We study Bi3SnBr0.093N0.837O0.04, whose ML-estimated average atomic volume is 29 Å^3.